Surrogate-model predictions

crystal & space group & system & theory & remark & result \\
\hline
ordered Hf0.5Zr0.5O2 & #7 & complex of Co at an interstitial site and interstitial O, atomically ordered alloy & ML-DFT-HSE06 & shallow levels aren't counted & (3+/4+) level relative to the valence band maximum 0.73 eV \\
θ-Al2O3 & C2/m & Ca on Al's site next to N on O's site & estimated DFT-HSE06 & - & binding energy E_b (energy released on pairing) for neutral pair from neutral constituents 1.41 eV \\
h-BN & - & complex of N-site C and B-site La & ML-predicted DFT-HSE06 & shallow levels aren't counted & (0/+) level's depth below the conduction band minimum 3.44 eV \\
molybdenite (MoS2) & #194 & complex of Mo-site Al and Mo-site Re & estimated DFT-HSE06 & shallow levels aren't counted & (-/0) level's depth below the conduction band minimum 1.39 eV \\